Machine-learning estimates:

ML-r2SCAN shifted to the HSE06 gap run on Li3InSe3 (space group R-3) finished: constringence = 9.5
ML-r²SCAN run on AuPd2Al (space group Fm-3m) finished: imaginary dielectric function ε2 (interband only) at 1.25 eV = 8.8
ML-r2SCAN+rVV10 run on triclinic AgSi4BaH3I (space group P-1) finished: predicted Eg (with SOC) = 0.98 eV
ML-r²SCAN run on tetragonal MnMgGa4 (space group I4/mcm) finished: reflectance (λ = 633 nm) = 63.5 %
ML-r²SCAN run on monoclinic Cr2Sb3Te (space group Pm) finished: density of states at the Fermi level = 0.287 per eV per atom
ML-r2SCAN+rVV10 run on CuC10Br4H4S4Cl2 (space group P-1) finished: bandgap pressure coefficient αP = -26 meV/GPa
ML-r²SCAN run on monoclinic La4Sb2AsTe (space group P2/m) finished: imaginary dielectric function ε2 (interband only) at 1.25 eV = 1.44
ML-r²SCAN run on tetragonal Sr2Co4AuAl3 (space group P-4m2) finished: average sound velocity = 2.64 km/s